# A fitted model's guesses for real and hypothetical materials (not calculations)

When triclinic C₁₂H₁₄Mo₄O₃ [P-1, no. 2] is calculated with ML-r2SCAN+rVV10, the mean electron effective mass is 9.8 m_e.
When Hg3Cd2Te5 [R3m] is calculated with ML-r2SCAN+rVV10, the bulk modulus is 42.7 GPa.
When monoclinic CaZn₂Sn₂ [P2₁/m, no. 11] is calculated with ML-r2SCAN, the estimated band gap is 0.00 eV.
When monoclinic Sr₂AuP [P2₁/m, no. 11] is calculated with ML-r2SCAN+rVV10, the shear modulus is 28.3 GPa.